Surrogate-model predictions for materials that may not exist (not first-principles results).

ThNbSi3 (P63/mmc), Nb and Si on each other's sites, charge: 0 by ML-DFT-r2SCAN → swap energy ΔE_swap for two nearby atoms 3.8 eV
Sn₂Ir₅SiB₂ (P4/mbm), interchange of one Si atom and one Sn atom, charge: 0 by ML-DFT-r2SCAN → swap energy ΔE_swap for two nearby atoms 0.8 eV
PdSnSb (F4̄3m), interchange of one Pd atom and one Sb atom, charge: 0 by ML-DFT-r2SCAN → swap energy ΔE_swap for two nearby atoms 1.6 eV
BaAu₁₁Ge (C2/m), interchange of one Ba atom and one Au atom, charge: 0 by ML-DFT-r2SCAN → swap energy ΔE_swap for two nearby atoms 2.3 eV
Cu₃PSe₄ (Pmn2₁), interchange of one P atom and one Se atom, charge: 0 by ML-DFT-r2SCAN → swap energy ΔE_swap for two nearby atoms 1.9 eV
Al₃GeC (Pm3̄m), interchange of one Ge atom and one Al atom, charge: 0 by ML-DFT-r2SCAN → swap energy ΔE_swap for two nearby atoms 1.2 eV
La₄MgRu (F4̄3m), interchange of one La atom and one Mg atom, charge: 0 by ML-DFT-r2SCAN → swap energy ΔE_swap for two nearby atoms 0.7 eV
Cd₃MoN₄ (R3̄c), interchange of one Mo atom and one Cd atom, charge: 0 by ML-DFT-r2SCAN → swap energy ΔE_swap for two nearby atoms 3.5 eV
Hf₄SiC₂ (Cmcm), interchange of one Si atom and one Hf atom, charge: 0 by ML-DFT-r2SCAN → swap energy ΔE_swap for two nearby atoms 5.9 eV
RbLuMgSe₃ (Cmcm), interchange of one Lu atom and one Rb atom, charge: 0 by ML-r2SCAN+rVV10 → swap energy ΔE_swap for two nearby atoms 3.2 eV
M-fergusonite ErNbO₄, interchange of one Er atom and one Nb atom, charge: 0 by ML-DFT-r2SCAN → swap energy ΔE_swap for two nearby atoms 2.3 eV
Ga₂NiRuO₆ (P2₁/c), interchange of one Ni atom and one Ru atom, charge: 0 by ML-r2SCAN+U → swap energy ΔE_swap for two nearby atoms 0.5 eV
ZrAg (Cmcm), Ag and Zr on each other's sites, charge: 0 by ML-DFT-r2SCAN → swap energy ΔE_swap for two nearby atoms 1.4 eV
BaTe (Fm3̄m), interchange of one Ba atom and one Te atom, charge: 0 by ML-r2SCAN+rVV10 → swap energy ΔE_swap for two nearby atoms 9.1 eV
Mg2AuPN4 (Pmn21), Au and Mg on each other's sites, charge: 0 by ML-DFT-r2SCAN → swap energy ΔE_swap for two nearby atoms 2.5 eV
SrCdGe (Pnma), interchange of one Cd atom and one Sr atom, charge: 0 by ML-DFT-r2SCAN → swap energy ΔE_swap for two nearby atoms 1.8 eV
Sr₃In₅ (Cmcm), interchange of one In atom and one Sr atom, charge: 0 by ML-DFT-r2SCAN → swap energy ΔE_swap for two nearby atoms 2.3 eV
Mn2AuSe4 (Fd-3m), Mn and Se on each other's sites, charge: 0 by ML-r2SCAN+rVV10 → swap energy ΔE_swap for two nearby atoms 2.5 eV
PbB₂Se₄ (I422), interchange of one B atom and one Se atom, charge: 0 by ML-r2SCAN+rVV10 → swap energy ΔE_swap for two nearby atoms 5.1 eV
ZrTaTe (P4/nmm), Ta and Te on each other's sites, charge: 0 by ML-DFT-r2SCAN → swap energy ΔE_swap for two nearby atoms 3.1 eV
GeV4S8 (I-4m2), Ge and V on each other's sites, charge: 0 by ML-DFT-r2SCAN → swap energy ΔE_swap for two nearby atoms 1.3 eV
Ti₆ON (R32), interchange of one N atom and one O atom, charge: 0 by ML-DFT-r2SCAN → swap energy ΔE_swap for two nearby atoms -0.1 eV
B₂₂P₃S₄ (P3̄m1), interchange of one P atom and one B atom, charge: 0 by ML-DFT-r2SCAN → swap energy ΔE_swap for two nearby atoms 2.8 eV
LaYZn₂Cu₁₁Ag₁₁ (P3̄m1), interchange of one Cu atom and one Zn atom, charge: 0 by ML-DFT-r2SCAN → swap energy ΔE_swap for two nearby atoms -0.1 eV